| compound | symmetry | method | −ε1/ε2 at 633 nm |
|---|---|---|---|
| CaAgZn2Ga | Imm2, #44 | ML-r2SCAN | 1.01 |
| Ca3InMg2 | P4/mmm | ML-r2SCAN | 0.53 |
| TiRhAu | Imm2 | ML-r2SCAN | 0.00 |
| La2Pt3AgIn4 | P3m1, #156 | ML-r2SCAN | 0.41 |
| AuAs3Ti | P21, #4 | ML-r2SCAN | 0.00 |
| SrMgZn2Ga | Imm2, #44 | ML-r2SCAN | 0.24 |
| Y3FeCuSe2 | Pnma, #62 | ML-r2SCAN | 0.01 |
| YMg4Pd | P-62m, #189 | ML-r2SCAN | 0.78 |
| Ca3Al3InAg5 | Immm, #71 | ML-r2SCAN | 0.78 |
| YAl4Ir | P-62m, #189 | ML-r2SCAN | 0.04 |
| Sr3Cu9P2 | Immm, #71 | ML-r2SCAN | 0.17 |
| CaPt10Cu18Zn3 | Pmm2, #25 | ML-r2SCAN | 0.43 |
| Zn2MnAl | Fm-3m | ML-r2SCAN | 0.23 |
| Pd2InGe | Imma, #74 | ML-r2SCAN | 0.26 |
| CaLu4Mg4ScAu4 | R-3m, #166 | ML-r2SCAN | 0.32 |
| Na6Zn5Mo11P22 | Pnma, #62 | ML-r2SCAN+rVV10 | 0.02 |
| Sc2Ti3ZnPt3Au | Cmmm, #65 | ML-r2SCAN | 0.16 |
| Sr3Pt2Ga4 | C2/m, #12 | ML-r2SCAN | 0.45 |
| Sc24CuSb8Os3 | Fmm2, #42 | ML-r2SCAN | 0.02 |
| MnSbTe2 | R-3m | ML-r2SCAN | 0.25 |
| Ba16Al2AgB3 | P-4m2, #115 | ML-r2SCAN | 0.48 |
| Li5V2Ge2 | C2/m, #12 | ML-r2SCAN | 0.01 |
| La2PdGa3 | Fmmm, #69 | ML-r2SCAN | 0.15 |
| La3Al2Ga | P-3m1 | ML-r2SCAN | 0.13 |
| La4Ba5Co2 | P2/m, #10 | ML-r2SCAN | 0.25 |
| Ca2Au6AgGa | R-3m, #166 | ML-r2SCAN | 0.71 |
| Au2Pt3Al | P63/mmc, #194 | ML-r2SCAN | 0.46 |
| TiTcNi2 | P4/mmm | ML-r2SCAN | 0.02 |
| Mg2RhIr2 | P2/m | ML-r2SCAN | 0.28 |
| LaYAu2 | P4/mmm, #123 | ML-r2SCAN | 0.33 |
| Mg4RhAu2 | Imm2, #44 | ML-r2SCAN | 0.57 |
| CaMg2P | Fm-3m, #225 | ML-r2SCAN | 0.06 |